Be6Cd2PS9 (space group Pmmn, orthorhombic), (001) facet, from the bulk band edges | ML-r2SCAN+rVV10 | electron affinity: 3.99 eV